Task: estimate the ML-r2SCAN result for ordered Hf1.5Zr0.5Co in No. 42.
Answer: incompressibility 128 GPa

Task: estimate the ML-HSE06 result for Hf3U8GaAsN14 in No. 1.
Answer: predicted bandgap energy 0.37 eV

Task: estimate the ML-HSE06 result for Ta2Cu2WS7 in No. 5.
Answer: predicted bandgap energy 1.23 eV

Task: estimate the ML-r2SCAN+rVV10 with HSE06 band edges result for Pm-3m PrHg(100) on Cc Cu2GeS3(010) (remark: this method failed a lab check; 4f levels left out).
Answer: n-type Schottky barrier 0.20 eV

Task: estimate the ML-r2SCAN result for a (110)-oriented AgZn2InTe4 surface in No. 121.
Answer: surface energy per unit area 0.30 J/m²

Q: What does ML-r2SCAN+rVV10 give for AlCuBiBr5 in No. 15?
A: The valence-band hole effective mass is 5.4 mₑ.

Task: estimate the ML model of a dielectric-dependent hybrid + SOC result for β-Ga2O3/β-Al1.25In0.5Ga0.25O3 on β-Al0.5Ga1.5O3(001) (remark: this method failed a lab check).
Answer: Ec(β-Al1.25In0.5Ga0.25O3) - Ec(β-Ga2O3) 0.40 eV

Task: estimate the ML model of the study of a defect (r2SCAN+rVV10, against HSE06's band edges) result for O-site Cl in K2SrO2 in No. 2 (remark: further charges may be stable).
Answer: formation energy of the defect with the Fermi level at mid-gap, under growth conditions that favour it 0.62 eV

Q: What does ML-r2SCAN give for HfZnAl2 in P4/mmm?
A: The intraband plasma frequency is 5.89 eV.

Task: estimate the ML-HSE06 + SOC result for the Al0.75Ga0.25As0.5625P0.4375/GaAsSb (Sb content 93.75%) heterojunction on GaAs(110) (remark: this method failed a lab check).
Answer: Ec(GaAs0.0625Sb0.9375) - Ec(Al0.75Ga0.25As0.5625P0.4375) -0.10 eV

Q: What does ML-r2SCAN with HSE06 band edges give for As-site Si in magnesium germanium arsenide (MgGeAs2) in No. 122 (remark: further charges may be stable)?
A: The transition level ε(0/-1) measured from the VBM is 0.44 eV.

Task: estimate the ML-r2SCAN+rVV10 result for the β-MoTe2(001)/orthorhombic AlGaN2(100) [wurtzite (11-20)] interface (remark: this method failed a lab check).
Answer: W_sep 0.44 J/m²

Task: estimate the ML-r2SCAN with HSE06 band edges result for a missing S atom in bismuth(III) sulfate (Bi2(SO4)3) in No. 148 (remark: further charges may be stable).
Answer: transition level ε(0/-1) measured from the VBM 2.33 eV

Q: What does ML-HSE06 + SOC give for the InGaAs (In content 50%)/Al0.5Ga0.5As0.5625Sb0.4375 heterojunction on GaAs(001) (remark: this method failed a lab check)?
A: The Ec(Al0.5Ga0.5As0.5625Sb0.4375) - Ec(In0.5Ga0.5As) is 0.65 eV.

Q: What does ML-HSE06 + SOC give for the ZnSTe (Te content 75%)/AlAsSb (Sb content 68.75%) heterojunction on InP(001) (remark: this method failed a lab check)?
A: The Ec(AlAs0.3125Sb0.6875) - Ec(ZnS0.25Te0.75) is -0.01 eV.

Task: estimate the ML-r2SCAN with HSE06 band edges result for Se-site Br in iron diselenide (FeSe2) in No. 58 (remark: further charges may be stable).
Answer: transition level ε(+1/0) measured from the VBM 0.83 eV

Q: What does ML-r2SCAN+D4 give for germanium(II) oxide (GeO) in No. 62?
A: The average lattice thermal conductivity κL at 300 K without isotope scattering (Boltzmann transport equation, r2SCAN) is 10.6 W/m·K.

Q: What does ML-r2SCAN+rVV10 give for amorphous La42Zr33Pb25 oxide (remark: a learned potential made the glass)?
A: The elastic modulus is 70 GPa.

Task: estimate the ML-G0W0 with spin-orbit coupling result for MgHg2Se3 in Cc.
Answer: predicted bandgap energy 1.04 eV

Q: What does ML-r2SCAN give for amorphous Hf0.45Ti0.35Ta0.2O2.1 (remark: a learned potential made the glass)?
A: The static dielectric constant is 21.8.

Task: estimate the ML-r2SCAN result for Y3Tl/a-Al2O3 (remark: a learned potential made the glass; this method failed a lab check).
Answer: eWF 3.40 eV

Task: estimate the ML model of the study of a defect (r2SCAN, against HSE06's band edges) result for Se-site Cl in Ba2OSe in No. 122 (remark: further charges may be stable).
Answer: formation energy of the defect with the Fermi level at mid-gap, under growth conditions that favour it -1.05 eV

Task: estimate the ML-HSE06 + SOC result for the GaAsSb (Sb content 31.25%)/InAlAs (In content 56.25%) heterojunction on InP(001) (remark: this method failed a lab check).
Answer: Ec(In0.5625Al0.4375As) - Ec(GaAs0.6875Sb0.3125) 0.11 eV

Q: What does ML-r2SCAN give for niobium-germanium (Nb3Ge) in No. 223?
A: The average linear thermal expansion coefficient at 300 K is 8.1 10⁻⁶/K.

Task: estimate the ML-r2SCAN result for a film of Ta2Co on InAlAs2(001).
Answer: energy per unit interface area 0.80 J/m²

Q: What does ML-r2SCAN on a learned potential's paths give for O diffusion via vacancies in PtTi2O6 in No. 162 (ion charge: -2, path: the easiest)?
A: The migration energy barrier is 1.41 eV.

Task: estimate the ML model of a dielectric-dependent hybrid + SOC result for LaGaO3/CaSnO3 on SrTiO3(001) (remark: this method failed a lab check).
Answer: Ec(CaSnO3) - Ec(LaGaO3) -1.30 eV

Task: estimate the ML-r2SCAN result for CuVTeO5 in P21/c.
Answer: conduction-band effective mass 4.5 mₑ

Q: What does ML-r2SCAN+rVV10 with HSE06 band edges give for Te-site F in Ca2Cu2Te3 in No. 12 (in the growth that favours it most) (remark: further charges may be stable)?
A: The midgap formation energy is 2.37 eV.

Q: What does ML-r2SCAN+rVV10 give for Ca3Pb4S7 in No. 146 (at 300 K)?
A: The κ_lat without phonon-isotope scattering is 1.14 W/m·K.

Q: What does ML-r2SCAN+U give for a (132)-oriented In2CaO5 surface in No. 15?
A: The surface energy per unit area is 1.06 J/m².

Q: What does ML-r2SCAN+rVV10 give for a (010)-oriented IrPSe3 surface in No. 14?
A: The IP is 5.39 eV.